Estimates, from a fitted model

ML-estimated total thermal conductivity [W/(m K)]
GaGeTe3 is 1.04
ZrNbAs is 14.0
Ba4YbB3O10 is 2.31
Zn5Ga2O8 is 18.7
NbB0.94Te0.06 is 48.8
La2Lu2Zr2TiO12 is 1.50
Ba2Si4Bi2O13 is 1.26
Cu3SbTe4 is 6.0
KBr3 is 0.57
Ca3.3Tm0.7Bi3 is 1.12
CrSnTe3 is 1.20
Ca4GdB3S10 is 1.24
AlGa5S8 is 1.93
Ti2HgS is 7.8
ScAgSe2 is 1.08
EuNiSb is 8.7